Within ML-r2SCAN+rVV10, rhombohedral NaDySe₂ (sodium dysprosium selenide) (space group R3̄m) is found to have a shear modulus μ of 30 GPa.
Within ML-HSE06 + spin-orbit coupling, the InₓAl₁₋ₓSb (x = 0.3125)/In₀.₂₅Al₀.₇₅As₀.₄₃₇₅Sb₀.₅₆₂₅ interface on In₀.₆₂₅Al₀.₃₇₅Sb(001) (remark: this method failed a lab check) is found to have a valence band lineup (first layer measured from the second layer) of 0.0 eV.
Within ML-r2SCAN+rVV10, In(101) on top of Sr-ended SrZrO₃(101) (remark: this method failed a lab check) is found to have an interfacial work of separation of 0.8 J m-2.
Within ML-r2SCAN+rVV10 with HSE06 band edges, a P6₃/mmc Ti₃SiC₂(0001) contact to P2₁/m Zn₃Mo₂O₉(001) (remark: this method failed a lab check) is found to have a barrier height ΦBn of 0.9 eV.
amorphous Ge38Se49S13 was studied in ML-r2SCAN+rVV10 (remark: a learned potential made the glass), where its material density equals 4.1 g/cm³.
monoclinic Br3 Cl4 H1 Rb5 (space group Pc) was studied in ML-r2SCAN+rVV10, where its effective mass of electrons equals 11 m0.
an Im3̄m Ta(110) contact to P2₁/c Dy₂O₃(101̄) was studied in ML-r2SCAN+rVV10 with HSE06 band edges (remark: this method failed a lab check; 4f levels left out), where its barrier height ΦBn equals 1.4 eV.
the NaNbO₃/SrSnO₃ interface on CaTiO₃(001) was studied in an ML model of a dielectric-dependent hybrid + spin-orbit coupling (remark: this method failed a lab check), where its valence band lineup (first layer measured from the second layer) equals 0.5 eV.